# Surrogate-model predictions for materials that may not exist

crystal, space group, case, functional, remark, transition level above valence band (+1/0) [eV]
Sc6WO12, R-3, Sc on W's site, ML-DD-RSH-CAM, further charges may be stable, 2.0
KErO2, R-3m, Cl on O's site, ML-HSE06, further charges may be stable; 4f levels left out, 5.5
tetragonal mercury beryllium telluride (HgBe4Te5), #119, point defect Be_Te, ML-DD-RSH-CAM, further charges may be stable, 0.8
cubic barium zinc sulfide (Ba3ZnS4), #215, point defect K_Ba, ML-r²SCAN with HSE06 band edges, further charges may be stable, 0.5
cubic BaP2O6, #205, point defect V_O, ML-DD-RSH-CAM, further charges may be stable, 4.6
tetragonal Cu2BiLaO2Se2, #99, point defect Ni_Cu, ML-HSE06, further charges may be stable, 0.7
rhombohedral BiScB2O6, #148, point defect O_i, ML-r²SCAN with HSE06 band edges, further charges may be stable, 0.5
cubic erbium magnesium selenide (Er2MgSe4), #227, point defect Zr_Er, ML-HSE06, further charges may be stable; 4f levels left out, 1.8